Estimates, from a fitted model

The ML-estimated formation enthalpy of RbSmF4 is -4.0 eV/atom.
Importantly, the ML-estimated band gap of Mo0.6W0.4S2 is 2.06 eV.
# ML-estimated Debye temperature of TbCu7NiRu2: 290 K
Specification: ML-estimated formation enthalpy of SmIn3Sb4, -0.34 eV/at.
Datasheet — Ba6Ti6Ni5O16
ML-estimated highest zone-centre phonon frequency ........ 673 cm⁻¹
At ambient conditions the ML-estimated Vickers hardness of SmB2Ru2 is 10 GPa.
NaP3Ni3O10F4: ML-estimated average atomic volume = 11.76 Å³
BaH6Cl2O3 features an ML-estimated bandgap of 6.85 eV.